Approximate values: calculated results with some random noise added.

For interstitial chlorine diffusion in 4H-silicon carbide (q=+1), approximate r2SCAN gives the E_mig within the (0 0 1) plane as about 2.04 eV.
Approximate r2SCAN | vacancy-mediated vanadium diffusion on the copper sublattice in Cu (copper) | solute-vacancy binding energy (positive = attractive) | about 0.1 eV
Next is a complex of boron replacing carbon and boron replacing carbon in 4H-silicon carbide, where approximate HSE06 puts the (−1/−2) thermodynamic transition level above the valence band edge at about 1.94 eV.
Density functional theory with approximate HSE06 puts the pair binding energy (positive means attraction) for (N_O–F_i)′′ from N_O′ + F_i′ for a complex of nitrogen replacing oxygen and fluorine in an interstitial position in monoclinic hafnia (remark: N_O–F_i can rearrange into a lower defect; F_i can rearrange into a lower defect) at about -0.11 eV.
In the case of O in an interfacial interstitial site of the Si0.5Ge0.5/Ge(001) heterostructure (incorporated dose: 1.55x10^14 at/cm2) (remark: the alloy is an ordered stand-in), the energy of an interstitial in bulk Si0.5Ge0.5 relative to the main interface site from approximate r2SCAN is about 0.02 eV.
If approximate r2SCAN is used for interstitial indium diffusion in rhombohedral yttrium oxyfluoride (q=+3) (remark: r2SCAN's barrier changed by +0.36 eV from the smaller supercell to the larger, so it may not be converged in the cell's size; In r2SCAN the search met a form with two or more host atoms on other elements' sites, 3.2 eV under the path's top; The lowest form's or the saddle's largest moves, in the smaller cell and then in HSE06, add up to over 0.8 Å, so HSE06's value is less sure), the resulting upper bound for the barrier height of long-range 3-D migration is about 3.9 eV.
The predicted energy of segregation to the interface from within GaN for the Sn-for-Al or Sn-for-Ga substitution at the heterointerface of AlN on (0001)-oriented GaN (incorporated dose: 0.71x10^14 at/cm2), using approximate r2SCAN, is about 0.27 eV.
Within approximate r2SCAN, the segregation energy per defect for a Σ9(221) CSL boundary in Cu with O inserted interstitially at site 1 comes to -0.8 eV.
